ML estimates (not calculations).

Task: estimate the ML-r2SCAN with HSE06 band edges result for the HfMo₂/AlGaN₂(0001̄) metal-semiconductor junction (remark: this method failed a lab check).
Answer: n-type barrier height 1.2 eV

Task: estimate the ML-r2SCAN with HSE06 band edges result for the RuB₂/ZnO(0001̄) metal-semiconductor junction (remark: this method failed a lab check).
Answer: n-type barrier height 0.0 eV

Task: estimate the ML-r2SCAN with HSE06 band edges result for the Pt₅Ga₃/diamond(001) metal-semiconductor junction (remark: this method failed a lab check).
Answer: n-type barrier height 4.6 eV

Task: estimate the ML-r2SCAN with HSE06 band edges result for the Sc₃FeC₄/GaP(001) metal-semiconductor junction (remark: this method failed a lab check).
Answer: n-type barrier height 0.9 eV

Q: What does ML-r2SCAN with HSE06 band edges give for Ca3Au on Si(110), with segregated Te (remark: this method failed a lab check)?
A: The n-type barrier height is 0.5 eV.

Q: What does ML-r2SCAN with HSE06 band edges give for Ca5Ge3 on GaAs(001) (remark: this method failed a lab check)?
A: The n-type barrier height is 0.5 eV.

Task: estimate the ML-r2SCAN with HSE06 band edges result for TiNi2Ga on AlGaN2(000-1) (remark: this method failed a lab check).
Answer: n-type barrier height 1.8 eV

Task: estimate the ML-r2SCAN with HSE06 band edges result for the ScNiGa₂/O-terminated diamond(111) metal-semiconductor junction (remark: this method failed a lab check).
Answer: n-type barrier height 4.2 eV